{"compound": "R-3m PtCoO2(0001) on R-3m Bi2Te3(0001)", "method": "ML-r2SCAN+rVV10 with HSE06 band edges", "remark": "this method failed a lab check", "electron barrier [eV]": -0.66}
{"compound": "tetragonal NbPd3(101)/cubic SiC2N4(100)", "method": "ML-r2SCAN+rVV10 with HSE06 band edges", "remark": "this method failed a lab check", "electron barrier [eV]": 2.94}
{"compound": "cubic Pt(111)/cubic AlSb(110)", "method": "ML-r2SCAN+rVV10 with HSE06 band edges", "remark": "this method failed a lab check", "electron barrier [eV]": 0.87}
{"compound": "tetragonal Ta2Ni(110)/orthorhombic AlGaN2(010) [wurtzite (10-10)]", "method": "ML-r2SCAN+rVV10 with HSE06 band edges", "remark": "this method failed a lab check", "electron barrier [eV]": 1.69}